These calculated values have been blurred a little, so none is exact

Compound & Space group & System & Method & Remark & Result \\
\hline
polar orthorhombic HfO2 & - & F at an O site paired with a Sr atom occupying a Hf site & approximate HSE06 & the host may rearrange around F_O–Sr_Hf(+1) & pair binding energy at total charge +1 0.44 eV \\
4H-SiC & P63mc & vacancy left by a missing Si atom adjacent to one B atom in place of a host Si atom & approximate HSE06 & B_Si–v_Si(-4) may not be converged; B_Si–v_Si can rearrange into a lower defect; v_Si can rearrange into a lower defect & energy gain upon B_Si(-1) + v_Si(-3) → B_Si–v_Si(-4) -1.19 eV \\
alpha-quartz SiO2 & P3221 & B_Si-C_O pair & approximate HSE06 & - & complex binding energy with E_F at mid-gap 1.7 eV \\
beta-Si3N4 & - & O on N's site next to O on N's site & approximate HSE06 & the host may rearrange around O_N(-1) & binding energy (positive if they attract) (O_N(-1) + O_N(+1) → O_N–O_N(0)) 1.56 eV \\